These calculated values have been blurred a little, so none is exact.

For crystalline MoWN2 on amorphous HfO2 with 2 O/nm² between them (remark: a learned potential made the glass), the approximate r²SCAN unrelaxed work of separation is 3.13 J/m².
System: crystalline Ta3MoN4 on an amorphous Al2O3 substrate, with 2 O/nm² at the interface (remark: a learned potential made the glass); functional: approximate r²SCAN; unrelaxed work of separation: 2.1 J/m².
With exchange and correlation described by approximate r²SCAN, the unrelaxed work of separation for crystalline TiWN2 on an amorphous Al2O3 substrate, with 4.5 O/nm² at the interface (remark: a learned potential made the glass) is about 3.51 J/m².
Approximate r²SCAN predicts the unrelaxed work of separation for crystalline Y on an amorphous Al2O3 substrate (remark: a learned potential made the glass) to be 4.7 J/m².
In the approximate r²SCAN description of LuTc on an amorphous SiO2 substrate (remark: a learned potential made the glass), the unrelaxed work of separation is 3.04 J/m².
Applied to largely disordered Al3Ni on an amorphous HfO2 substrate, with 4.5 O/nm² at the interface (remark: a learned potential made the glass), approximate r²SCAN gives the unrelaxed work of separation as about 3.66 J/m².
Here the unrelaxed work of separation for crystalline W3Pt on an amorphous ZrO2 substrate, with 4.5 O/nm² at the interface (remark: a learned potential made the glass) is given by approximate r²SCAN as 3.40 J/m².
With the approximate r²SCAN functional, the unrelaxed work of separation for Fe3Zr on an amorphous ZrO2 substrate (remark: a learned potential made the glass) works out to 4.0 J/m².
